Estimates, from a fitted model

For each compound: ML-estimated polycrystalline shear modulus [GPa]; ML-estimated Debye temperature θ_D [K]; ML-estimated thermal conductivity k [W/(m K)]; ML-estimated point of fusion [kelvins]
CaAl$_4$ZnCu$_6$Ge$_7$ = 48.6 360 28.6 1044
Al$_{0.4}$Ga$_{0.4}$Co$_{6.32}$W$_{0.88}$ = 93 440 17.1 1479
Al2SnO4 = 42.2 430 3.98 1507
Ca$_2$Sn$_3$ = 20.9 220 11.6 1089
Fe$_{0.1}$Sm$_{1.9}$Zr$_2$O$_7$ = 85 510 1.97 2381
K$_3$CuF$_5$ = 16.7 310 1.92 1026
Rb$_5$LiSi$_2$BaO$_8$ = 19.6 280 0.77 1342
Be$_2$SnO$_4$ = 103 670 13.9 1988
Zr$_{0.94}$Y$_{0.06}$O$_{1.971}$ = 85 560 4.32 2518
RbCa(FeN)$_4$ = 48.5 390 6.3 1514
Ba0.42Ni4Sb5.9Sn6.1 = 45.3 270 21.5 1030
AlAs0.1P0.9 = 48.5 510 25.7 2212
Ba$_3$S = 5.8 110 7.1 1153
Si2S = 28.7 410 17.3 1289
Si$_{0.6}$Sn$_{0.4}$ = 42.6 360 26.5 1012
Ba3In2 = 9.4 130 0.66 957